At the ML-r²SCAN+rVV10 level, amorphous indium-antimony-tellurium (19 at.% In, 13 at.% Sb and 68 at.% Te) (remark: a learned potential made the glass) shows a density of 5.80 g/cm3.
According to ML-r²SCAN+rVV10, amorphous Ti64Hf25Mg11 oxide (remark: a learned potential made the glass) has a density of 5.43 g/cm3.
According to ML-r²SCAN+rVV10, amorphous Sn64Ge23Zn13 oxide (remark: a learned potential made the glass) has a density of 6.00 g/cm3.
According to ML-r²SCAN+rVV10, amorphous Al53B19Si15Ge13 oxide (remark: a learned potential made the glass) has a density of 2.97 g/cm3.
According to ML-r²SCAN+rVV10, amorphous Zn68W17As15 oxide (remark: a learned potential made the glass) has a density of 5.73 g/cm3.
At the ML-DFT-r2SCAN level, nickel-hafnium-phosphorus amorphous alloy (40 at.% Ni, 33 at.% Hf and 27 at.% P) (remark: a learned potential made the glass) shows a density of 10.47 g/cm3.
According to ML-r²SCAN+rVV10, a-Si34.8Sr8.2O15.4N41.6 (remark: a learned potential made the glass) has a density of 3.27 g/cm3.
According to ML-r²SCAN+rVV10, a-Si14.6Hf11.5Al8.7O65.2 (remark: a learned potential made the glass) has a density of 4.80 g/cm3.
At the ML-r²SCAN+rVV10 level, amorphous Ge16In84 (remark: a learned potential made the glass) shows a density of 6.46 g/cm3.
At the ML-r²SCAN+rVV10 level, a-In20.6Sn8.5Si5.9Ge1.8O63.2 (remark: a learned potential made the glass) shows a density of 6.00 g/cm3.
At the ML-DFT-r2SCAN level, iron-hafnium amorphous alloy (86 at.% Fe and 14 at.% Hf) (remark: a learned potential made the glass) shows a density of 9.17 g/cm3.
At the ML-r²SCAN+rVV10 level, amorphous Ta32Si27Hf22Zr19 oxide (remark: a learned potential made the glass) shows a density of 6.11 g/cm3.